Machine-learning estimates, not calculations

- tetragonal MoO2(001)/trigonal ZrTe2(0001) junction: ML-r2SCAN+rVV10 separation work 0.8 J/m2